# Surrogate-model predictions for real and hypothetical materials (not simulated directly)

At the ML-RPBE level, the BCa$_2$RhSn$_2$(100) surface (space group P-4m2) shows a work function Φ of 3.5 eV.